Values estimated by a neural network for possibly hypothetical materials (not first-principles results).

ML-r2SCAN+U run on magnesium nickel manganese oxide (MgNiMnO₄) (No. 51) finished: bulk modulus under hydrostatic loading = 165 GPa
ML-DFT-r2SCAN run on Co₃ORh₁₂ (No. 123) finished: electron spin polarisation at εF = -9 %